Machine-learning estimates for possibly hypothetical materials

ML-r²SCAN run on PbZrTiSnO6 [Pc] finished: heat of formation = -2.6 eV/atom
ML-r2SCAN+rVV10 run on CH3EuO7Hf [P4_1, #76] finished: heat of formation = -2.2 eV/atom
ML-r²SCAN run on Cr3Cu13 [C222_1, #20] finished: heat of formation = 0.1 eV/atom
ML-r²SCAN run on AuIn2As [I4/mcm, #140] finished: heat of formation = -0.1 eV/atom
ML-r2SCAN+rVV10 run on YKCs2As2 [Ibam, #72] finished: heat of formation = -0.9 eV/atom
ML-r²SCAN run on UTh2Ca3N6 [C2/m, #12] finished: heat of formation = -1.6 eV/atom
ML-r²SCAN run on MnAsIr4Pt4Rh2 [P2/m] finished: heat of formation = -0.2 eV/atom
ML-r2SCAN+rVV10 run on NiTa4Se10 [R3m, #160] finished: heat of formation = -0.8 eV/atom
ML-r²SCAN run on Cd2ScTm [Cmcm, #63] finished: heat of formation = -0.3 eV/atom
ML-r²SCAN run on AlMn2Ti4 [R-3m, #166] finished: heat of formation = -0.2 eV/atom
ML-r²SCAN run on Li2Ag2Ge [R-3m] finished: heat of formation = -0.2 eV/atom
ML-r2SCANh run on Sn5Al12CdO24 [P1, #1] finished: heat of formation = -2.7 eV/atom
ML-r2SCAN+rVV10 run on SnZr2O6 [Pc, #7] finished: heat of formation = -3.1 eV/atom
ML-r²SCAN run on Au2Ga3Zn3Ca8Ba [Immm, #71] finished: heat of formation = -0.5 eV/atom
ML-r²SCAN run on Hf6RuSn2 [I422] finished: heat of formation = -0.4 eV/atom
ML-r²SCAN run on Ba8In2Si [C2/m] finished: heat of formation = -0.3 eV/atom
ML-r²SCAN run on Sr2ScPaO6 [Fm-3m] finished: heat of formation = -3.6 eV/atom
ML-r2SCAN+rVV10 run on Sn2Zr3AlTe3 [Pmmn, #59] finished: heat of formation = -0.8 eV/atom
ML-r2SCAN+rVV10 run on Mo2InN3 [P2_1, #4] finished: heat of formation = -0.5 eV/atom
ML-r²SCAN run on ordered ZnAs3.5P0.5 [P-6, #174] finished: heat of formation = -0.1 eV/atom
ML-HSE06 run on Zn4RhRu3In4Li3 [P-43m, #215] finished: heat of formation = -0.2 eV/atom
ML-r²SCAN run on Zr5HfTe6Se6 [I4mm, #107] finished: heat of formation = -1.3 eV/atom
ML-r2SCAN+rVV10 run on Hf7S9 [Cm, #8] finished: heat of formation = -1.7 eV/atom
ML-r²SCAN run on Zr3Li2N4 [Immm, #71] finished: heat of formation = -1.6 eV/atom